Estimates for ideal, clean interfaces

At the surrogate r2SCAN+rVV10 level, CsCl-type HoHg(100) on a cubic YH2(111) substrate shows an interfacial work of separation of 1.68 J m-2.

According to surrogate r2SCAN+rVV10, Fm-3m Ir(110) on I-43d Cu15Si4(110) has an interfacial work of separation of 4.78 J m-2.

At the surrogate r2SCAN+rVV10 level, orthorhombic PtSi(101) on a MAX-phase Ti2AlN(10-10) substrate shows an interfacial work of separation of 2.22 J m-2.

According to surrogate r2SCAN+rVV10, rhombohedral Cs2O(0001) on a trigonal CaZn2P2(0001) substrate has an interfacial work of separation of 0.34 J m-2.